1. Sm3O4 (Pmn2_1): ML-r²SCAN (remark: 4f levels left out) predicted band gap 0.47 eV
2. Ti2Te5 (C2/c): ML-r²SCAN predicted band gap 0.00 eV
3. SrGa2Si6Ni14 (Immm): ML-r²SCAN predicted band gap 0.00 eV
4. NdY2Sc4GaO12 (C2/m): ML-r²SCAN+rVV10 (remark: 4f levels left out) predicted band gap 4.32 eV
5. La5Al4GeSbPd6 (F-43m): ML-r²SCAN predicted band gap 0.00 eV
6. AuPaI6 (P-1): ML-r²SCAN+rVV10 predicted band gap 1.18 eV
7. LiSm2Ru2 (Immm): ML-r²SCAN (remark: 4f levels left out) predicted band gap 0.00 eV
8. MnTa (Fd-3m): ML-r²SCAN predicted band gap 0.00 eV
9. GaTe4 (C2/m): ML-r²SCAN+rVV10 predicted band gap 0.00 eV
10. La6Ga11NbO28 (C2): ML-r²SCAN predicted band gap 3.97 eV
11. TlCd2Pb (P4/mmm): ML-r²SCAN+rVV10 predicted band gap 0.00 eV
12. Ni2AlZr2N5 (C2/m): ML-r²SCAN predicted band gap 0.30 eV